Approximate values: calculated results with some random noise added.

The approximate r²SCAN+rVV10 with HSE06 band edges n-type barrier height for monolayer platinum disulfide on a silver(100) electrode (remark: this method failed a lab check: a barrier's change between two contacts, against spectra) is 1.1 eV.
If approximate r²SCAN+rVV10 with HSE06 band edges is used for P63/mcm Hf5Ge3(10-10) on F-43m GaAs(110) (remark: this method failed a lab check: a barrier's change between two metals on one substrate), the resulting n-type barrier height is about 0.55 eV.
With approximate r²SCAN with HSE06 band edges, the n-type barrier height for a WRh3/germanium(110) stack (remark: this method failed its lab check) is 0.8 eV.
Approximate r²SCAN with HSE06 band edges predicts the n-type barrier height for a Ti5Sn3/germanium(001) stack (remark: this method failed its lab check) to be 0.7 eV.
This section concerns aluminum nitride (10-10) covered by NbAu2(10-11) (remark: this method failed a lab check: a barrier's change between two metals on one substrate), whose n-type barrier height in approximate r²SCAN+rVV10 with HSE06 band edges is about 2.93 eV.
What does approximate r²SCAN with HSE06 band edges give for the n-type barrier height of a Hf2Ga3/c-BN(110) stack (remark: this method failed its lab check)? about 3.44 eV.
The approximate r²SCAN with HSE06 band edges n-type barrier height for an YGa2/silicon(111) stack (remark: this method failed its lab check) is about -0.4 eV.
The table lists the approximate r²SCAN+rVV10 with HSE06 band edges n-type barrier height for the barium oxide (001)/copper(111) interface as 1.64 eV.
The short answer is that the approximate r²SCAN+rVV10 with HSE06 band edges n-type barrier height for HfGeTe4(010) covered by platinum(110) (remark: this method failed a lab check: a barrier's change between two metals on one substrate) is 0.2 eV.
Note that the approximate r²SCAN+rVV10 with HSE06 band edges n-type barrier height for the lanthanum oxychloride (001)/nickel monoaluminide (110) interface is about 1.80 eV.
Note that the approximate r²SCAN with HSE06 band edges n-type barrier height for Zr5Si3 on GaSb(110) (remark: this method failed a lab check: a barrier's change between two contacts on one III–V crystal; this method failed a lab check: a barrier's change between two nitrides or other such compounds on Si or Ge) is about -0.1 eV.
Density functional theory with approximate r²SCAN+rVV10 with HSE06 band edges puts the n-type barrier height for BaMg2Sb2(0001) covered by tantalum disilicide (0001) (remark: this method failed a lab check: a barrier's change between two metals on one substrate) at 0.33 eV.
Density functional theory with approximate r²SCAN with HSE06 band edges puts the n-type barrier height for Zr5Ge3 on Si(110) at 0.5 eV.
Checked the approximate r²SCAN+rVV10 with HSE06 band edges n-type barrier height for Pm-3m TmAu(110) on P-1 HfZrO4(001) [baddeleyite (001)] (remark: this method failed a lab check: a barrier's change between two metals on one substrate; 4f levels left out) and got 0.68 eV.
Within the approximate r²SCAN with HSE06 band edges approximation, the n-type barrier height for a ScPd2Ga/N-terminated diamond(001) stack (remark: this method failed its lab check) takes the value 3.44 eV.
For amorphous Sn2Ta2O9 on GaN (remark: a learned potential made the glass; this method failed a lab check: barrier for electrons), the conduction band offset ΔEc (positive if lower in the semiconductor) expected from approximate r²SCAN with hybrid band edges is about 0.31 eV.
Here the n-type barrier height for an iridium monosilicide/silicon(111) stack, with Sn segregation (remark: this method failed its lab check) is given by approximate r²SCAN with HSE06 band edges as about 0.3 eV.
For a system consisting of amorphous Si0.8Ti0.2O1.71N0.19 on 4H-SiC (remark: a learned potential made the glass; this method failed a lab check: barrier for electrons), the approximate r²SCAN with hybrid band edges conduction band offset ΔEc (positive if lower in the semiconductor) is 2.01 eV.
